crystal  theory  remark  εs
amorphous TeO₂–HfO₂ (87 mol% TeO₂, 13 mol% HfO₂)  ML-DFT (r2SCAN)  a learned potential made the glass  20.8
amorphous (ZnO)₀.₅₆(GeO₂)₀.₃₁(SiO₂)₀.₁₃  ML-DFT (r2SCAN)  a learned potential made the glass  9.9
amorphous (ZnO)₀.₅₂₁(SiO₂)₀.₄₁₅(Al₂O₃)₀.₀₆₄  ML-DFT (r2SCAN)  a learned potential made the glass  8.0
amorphous (ZnO)₀.₃₉₅(In₂O₃)₀.₁₉₈(TiO₂)₀.₃₃₅(SnO₂)₀.₀₇₂  ML-DFT (r2SCAN)  a learned potential made the glass  18.5
amorphous GeO₂–Nb₂O₅ (96.9 mol% GeO₂, 3.1 mol% Nb₂O₅)  ML-DFT (r2SCAN)  a learned potential made the glass  5.97
amorphous (BaO)₀.₄₈(SiO₂)₀.₄₀₂(Bi₂O₃)₀.₁₁₇  ML-DFT (r2SCAN)  a learned potential made the glass  12.6
amorphous La₂O₃–ZrO₂ (92.3 mol% La₂O₃, 7.7 mol% ZrO₂)  ML-DFT (r2SCAN)  a learned potential made the glass  26.7
amorphous Hf50Al28Zr17Si5 oxynitride with 24% N  ML-DFT (r2SCAN)  a learned potential made the glass  18.5
amorphous Sr40N17H43 at 2.355 g/cm³  ML-DFT (r2SCAN)  a learned potential made the glass  13.1
amorphous Ge₁₇Te₅₁Se₃₂ (at.%)  ML-DFT (r2SCAN)  a learned potential made the glass  18.4
amorphous W41Ca37B22 oxynitride with 32% N  ML-DFT (r2SCAN)  a learned potential made the glass  11.8
amorphous Al₇₀C₁₄H₁₆ (at.%, mass density 1.436 g cm⁻³)  ML-DFT (r2SCAN)  a learned potential made the glass  10.9
amorphous Cu64Mg23B13 oxynitride with 32% N  ML-DFT (r2SCAN)  a learned potential made the glass  12.3
amorphous (MgO)₀.₄₅₉(Y₂O₃)₀.₁₇₆(SiO₂)₀.₁₈₈(HfO₂)₀.₁₇₆  ML-DFT (r2SCAN)  a learned potential made the glass  13.6
amorphous (SnO₂)₀.₆(GeO₂)₀.₂₈₄(Nb₂O₅)₀.₀₅₃(SiO₂)₀.₀₆₃  ML-DFT (r2SCAN)  a learned potential made the glass  12.4
amorphous (HfO₂)₀.₅₅(ZrO₂)₀.₃₉(BaO)₀.₀₆  ML-DFT (r2SCAN)  a learned potential made the glass  20.2
amorphous Si73Al27 oxynitride with 48% N  ML-DFT (r2SCAN)  a learned potential made the glass  7.26
amorphous Si₀.₅₉B₀.₄₁O₁.₄₂N₀.₂₅  ML-DFT (r2SCAN)  a learned potential made the glass  4.04
amorphous Mo86Ge14 oxide  ML-DFT (r2SCAN)  a learned potential made the glass  11.7
amorphous Si₀.₅₆B₀.₂₈Ba₀.₁₆O₀.₂N  ML-DFT (r2SCAN)  a learned potential made the glass  9.1
amorphous Si₇Sb₃₉Te₂₉S₂₅ (at.%)  ML-DFT (r2SCAN)  a learned potential made the glass  28.4
amorphous (B₂O₃)₀.₂₉₉(SiO₂)₀.₅₄(La₂O₃)₀.₁₆₁  ML-DFT (r2SCAN)  a learned potential made the glass  7.9
amorphous Sc₄₅Ag₃As₅₂ (at.%)  ML-DFT (r2SCAN)  a learned potential made the glass  19.4
amorphous Si₀.₉₅Al₀.₀₅O₀.₃₃N₁.₁  ML-DFT (r2SCAN)  a learned potential made the glass  7.8